Td-WTe2/ML WSi2N4
functional: ML-r2SCAN+rVV10 with HSE06 band edges
remark: this method failed a lab check
φ_Bn: 1.58 eV

non-crystalline As–Sb–Te–Se (18 at.% As, 4 at.% Sb, 61 at.% Te and 17 at.% Se)
functional: ML-r2SCAN+rVV10
remark: a learned potential made the glass
formation energy E_f: 0.08 eV/atom

orthorhombic LaCoGe2 (space group Cmcm)
functional: ML-r2SCAN meta-GGA
shear modulus G: 53 GPa

CoSi2(110)/ML GeSe
functional: ML-r2SCAN+rVV10 with HSE06 band edges
remark: this method failed a lab check
φ_Bn: 1.11 eV

WSi2(001) (I4/mmm)/SrMg2N2(0001) (P-3m1) contact
functional: ML-r2SCAN+rVV10 with HSE06 band edges
remark: this method failed a lab check
φ_Bn: 1.49 eV

Y4Hf3O12 (space group P-1), C on O's site
functional: ML-HSE06 hybrid DFT
remark: further charges may be stable
(0/-) thermodynamic transition level above the valence band edge: 3.14 eV

Rh(110)/ML WSSe (Se side down)
functional: ML-r2SCAN+rVV10 with HSE06 band edges
remark: this method failed a lab check
φ_Bn: 1.08 eV

a-Hf0.7Zn0.3O1.7 gate dielectric on ML MoSe2
functional: ML-r2SCAN with hybrid band edges
remark: a learned potential made the glass; this method failed a lab check
conduction band discontinuity (Hf0.7Zn0.3O1.7 minus MoSe2): 1.77 eV

In0.125Ga0.875P0.75Sb0.25/AlAs0.875P0.125 on GaAs(001)
functional: ML-HSE06+SOC
remark: this method failed a lab check
barrier height for electrons going from In0.125Ga0.875P0.75Sb0.25 to AlAs0.875P0.125: -0.28 eV

Y0.5Bi0.5ScO3/La0.5Bi0.5GaO3 on Ba0.5Pb0.5TiO3(001)
functional: an ML model of a dielectric-dependent hybrid+SOC
remark: this method failed a lab check
barrier height for holes going from Y0.5Bi0.5ScO3 to La0.5Bi0.5GaO3: 0.31 eV

tetragonal NiAg5 (space group P4/mmm)
functional: ML-DFT (PBEsol)
resistivity ρ at 300 K: 3.11 micro-ohm cm

non-crystalline InGeMgOx (In:Ge:Mg = 66:25:9)
functional: ML-r2SCAN+rVV10
remark: a learned potential made the glass
formation energy E_f: -1.86 eV/atom

orthorhombic Al8Ga4Sn3O24 (space group Pmna), vacancy-mediated O self-diffusion, ion charge: -2, path: the easiest
functional: ML-r2SCAN on a learned potential's paths
migration barrier: 1.24 eV

monoclinic Li2Si2Se5 (space group C2/c)
functional: ML-r2SCAN meta-GGA
static dielectric constant κ: 9.2

crystalline Hf3MoN4 deposited on a-ZrO2
functional: ML-r2SCAN meta-GGA
remark: a learned potential made the glass
unrelaxed interfacial separation energy per unit area: 2.96 J/m²

trigonal Na2BaMnNb2O8(01-12) surface (space group P-3)
functional: ML-r2SCAN+U
IP: 4.79 eV

SrAg2Au4 (space group I4/mmm)
functional: ML-r2SCAN meta-GGA
Drude plasma frequency: 5.19 eV

La3Sn2C2 (space group R-3m)
functional: ML-r2SCAN meta-GGA
bulk modulus B_0: 64 GPa

tetragonal V4Co5Sb5 (space group I-4), at a temperature of 300 K
functional: ML-r2SCAN meta-GGA
lattice thermal conductivity κ_l in the absence of isotopic disorder: 13.0 W/mK

orthorhombic UV4O10 (space group Pmm2), U–V exchange defect, charge: 0
functional: ML-r2SCAN+U
close anti-site pair energy: 0.91 eV

amorphous Fe76Nb16Ta8
functional: ML-r2SCAN meta-GGA
remark: a learned potential made the glass; the modulus is about 15% above a fully relaxed glass's
Young's modulus E: 141 GPa

tetragonal Li2InAgS3 (space group P-42m), neutral S monovacancy, S-rich growth conditions
functional: ML-r2SCAN meta-GGA
energy of formation: 2.17 eV

Ag2PtAs2O6 (space group P21/c)
functional: ML-r2SCAN meta-GGA
E_f: -0.87 eV/atom

triclinic Po3B3Se10(001) surface (space group P-1), from the bulk band edges
functional: ML-HSE06 hybrid DFT
IP: 5.56 eV